* Pd(111) on HfGeO4(001) (scheelite structure): ML-r2SCAN+rVV10 (remark: this method failed a lab check) Young's contact angle 114 °
* InPd6Pt5 in Cmmm: ML-r²SCAN absorptive part of the interband relative permittivity at 3 eV 11
* Ag2RuH2F8 in C2/m: ML-r2SCAN shifted to the HSE06 gap refractive index at a wavelength of 589 nm 1.8
* AgNa2NbS4 in P21: ML-r2SCAN + SOC band gap Eg including spin-orbit coupling (r2SCAN) 2.2 eV
* Cd3SSb2 in P-6m2: ML-r2SCAN+rVV10 vibrational Helmholtz energy A_vib at 50 K 19 meV per atom
* CsErS9SiTl2 in P212121: ML-r2SCAN + SOC spin-splitting coefficient αCB 0.200 eV Å
* Ag2Ge3Sr3 in Cmcm: ML-r²SCAN D(EF) 0.49 per eV per atom
* ORhTiZn in C2/m: ML-r²SCAN reflectance (λ = 650 nm) 50 %
* O3W2B6 in Cmmm: ML-r²SCAN imaginary part of the dielectric function at 633 nm 9
* Ge9Rh2 in Pc: ML-r²SCAN Debye characteristic temperature 358 K
* Au8Cu in I4/mmm: ML-r²SCAN density 18 g cm⁻³
* La2Pt15Ga2 in P-62m: ML-r²SCAN minimum plasma frequency 2.7 eV